Compound & Space group & Theory & Refractive index at 589 nm \\
\hline
In$_{7}$BSe$_{20}$ & Cm & ML-r2SCAN+rVV10 shifted to the HSE06 gap & 3.3 \\
Fe$_{3}$Cr$_{2}$Ge(PO$_{4}$)$_{6}$ & P1 & ML-r2SCAN+U shifted to the HSE06 gap & 1.8 \\
Ca$_{2}$P$_{3}$H$_{24}$C$_{24}$O$_{9}$ & P2$_{1}$ & ML-r2SCAN+rVV10 shifted to the HSE06 gap & 1.8 \\
Fr$_{2}$TlScCl$_{6}$ & Fm$\bar{3}$m & ML-r2SCAN+rVV10 shifted to the HSE06 gap & 1.8 \\